Machine-learning estimates, not calculations

CuAu3(111) on RbBr(110) was studied in surrogate r2SCAN+rVV10 (remark: this method failed a lab check: work of separation), where its work per unit area to separate the interface into two free surfaces equals 0.46 J/m2.
ZrGe2(010) on ZnSiAs2(100) was studied in surrogate r2SCAN+rVV10 (remark: this method failed a lab check: work of separation), where its work per unit area to separate the interface into two free surfaces equals 1.42 J/m2.
PdCoO2(0001) on RbYS2(0001) was studied in surrogate r2SCAN+rVV10 (remark: this method failed a lab check: work of separation), where its work per unit area to separate the interface into two free surfaces equals 1 J/m2.
Within surrogate r2SCAN+rVV10, ZrSi(001) on ZnO(11-20) (remark: this method failed a lab check: work of separation) is found to have a work per unit area to separate the interface into two free surfaces of 2.07 J/m2.
Ru5Si3(100) on GaPO4(0001) was studied in surrogate r2SCAN+rVV10 (remark: this method failed a lab check: work of separation), where its work per unit area to separate the interface into two free surfaces equals 2.22 J/m2.
Within surrogate r2SCAN+rVV10, AlB2-type YSi2(11-20) on Ti3AlN(100) is found to have a work per unit area to separate the interface into two free surfaces of 2.42 J/m2.
P6/mmm LaGa2(0001) on Fm-3m Ag(100) was studied in surrogate r2SCAN+rVV10, where its work per unit area to separate the interface into two free surfaces equals 2.05 J/m2.
P-3m1 SiTe2(01-11) on I4mm BaSrTi2O6(110) [perovskite (100)] was studied in surrogate r2SCAN+rVV10 (remark: this method failed a lab check: work of separation), where its work per unit area to separate the interface into two free surfaces equals 0.47 J/m2.
Within surrogate r2SCAN+rVV10, P63/mmc K3Sb(10-10) on I41/amd CaCrO4(110) is found to have a work per unit area to separate the interface into two free surfaces of 0.57 J/m2.
Within surrogate r2SCAN+rVV10, BaNbO3(110) on Al(111) is found to have a work per unit area to separate the interface into two free surfaces of 1.21 J/m2.
cubic GeTe(100) on cubic CuI(100) was studied in surrogate r2SCAN+rVV10, where its work per unit area to separate the interface into two free surfaces equals 0.49 J/m2.
Within surrogate r2SCAN+rVV10, Sb(0001) on DyH2(111) is found to have a work per unit area to separate the interface into two free surfaces of 0.82 J/m2.